Estimates for ideal, clean interfaces

estimated r²SCAN+rVV10 predicts that a film of orthorhombic ZrPtGe(100) on L12 Ni3Si(100) has a W_sep of 4.4 J/m2.

estimated r²SCAN+rVV10 predicts that La(111) on ZrO2(111) (baddeleyite structure) (remark: this method failed a lab check: a work of adhesion's change between two substrates) has a W_sep of 1.6 J/m2.

estimated r²SCAN+rVV10 gives a film of cubic CaSe(100) on cubic MgAl2O4(100) a W_sep of 1.4 J/m2.

estimated r²SCAN+rVV10 predicts that Pnnm OsSb2(010) on P63/mmc MgMoN2(0001) has a W_sep of 1.6 J/m2.

estimated r²SCAN+rVV10 gives a film of orthorhombic MoO3(100) on rhombohedral Tl2O(0001) a W_sep of 0.3 J/m2.

estimated r²SCAN+rVV10 gives a film of rhombohedral PdCoO2(0001) on cubic YMg(100) a W_sep of 5.7 J/m2.

estimated r²SCAN+rVV10 gives a film of bcc Mo(100) on cubic LaMg(110) a W_sep of 3 J/m2.

estimated r²SCAN+rVV10 predicts that a film of orthorhombic IrGe(001) on trigonal Ge2As2Te5(0001) (remark: this method failed a lab check: work of separation) has a W_sep of 0.9 J/m2.

estimated r²SCAN+rVV10 predicts that a film of cubic SrTl(110) on cubic LaNi2(100) has a W_sep of 1.7 J/m2.

estimated r²SCAN+rVV10 predicts that a film of hexagonal Be(0001) on CrB-type TaB(010) has a W_sep of 4.4 J/m2.

estimated r²SCAN+rVV10 gives MoB(110) with a Li(110) overlayer (remark: this method has passed no lab check, and failed one on pairs that react) a W_sep of 2.4 J/m2.

estimated r²SCAN+rVV10 gives Fd-3m ZrW2(110) on P-43m Cu3TaSe4(110) (remark: this method failed a lab check: work of separation) a W_sep of 2.7 J/m2.